{"compound": "tetragonal GeO2(101) on top of β-BaO2H2(10-1)", "method": "ML-r2SCAN+rVV10 with HSE06 band edges", "valence band discontinuity ΔE_v (positive if higher in the film) [eV]": -0.01}
{"compound": "La3NTe3", "space_group": "P21/c", "system": "(100) slab", "method": "ML-r2SCAN", "surface energy [J/m^2]": 0.38}
{"compound": "RuSi(110) covered by Nb(110)", "method": "ML-r2SCAN+rVV10", "remark": "this method failed a lab check", "W_sep [J/m^2]": 4.43}
{"compound": "PtPb4 on top of CdS(0001)", "method": "ML-r2SCAN", "specific interfacial energy [J/m^2]": 0.34}
{"compound": "In0.375Ga0.625As0.4375Sb0.5625/Zn0.5Cd0.5S0.125Se0.4375Te0.4375 on InAs(001)", "method": "ML-HSE06 + spin-orbit coupling", "remark": "this method failed a lab check", "valence band discontinuity ΔE_v (positive if higher in the first layer) [eV]": 0.83}
{"compound": "amorphous Al73Sc27 oxide", "method": "ML-r2SCAN", "remark": "a learned potential made the glass", "energy of formation per atom [eV atom⁻¹]": -3.26}
{"compound": "amorphous Te81Ta19 oxide", "method": "ML-r2SCAN+rVV10", "remark": "a learned potential made the glass", "mass per unit volume [g/cm3]": 5.97}
{"compound": "ZrGe8Si3Se24", "space_group": "P1", "system": "vacant Zr site, Δμ at the growth limit of lowest defect ΔH_f", "method": "ML-r2SCAN+rVV10 with HSE06 band edges", "remark": "further charges may be stable", "energy of defect formation with the Fermi level at the gap centre [eV]": 1.35}
{"compound": "La2Cu3Ga4Al", "space_group": "P-4m2", "method": "ML-r2SCAN", "predicted band-gap energy [eV]": 0.00}
{"compound": "La2WO5(O2)", "space_group": "C2/c", "system": "(10-1) surface", "method": "ML-r2SCAN+rVV10", "surface energy [J/m^2]": 0.78}
{"compound": "Ti3Rh5 on top of β-Ga2O3(100)", "method": "ML-r2SCAN with HSE06 band edges", "remark": "this method failed a lab check", "Φ_Bn [eV]": 0.39}
{"compound": "Pt5Sn3", "space_group": "C2/c", "system": "Pt vacancy diffusion, path: the easiest", "method": "ML-r2SCAN on a learned potential's paths", "diffusion barrier [eV]": 1.28}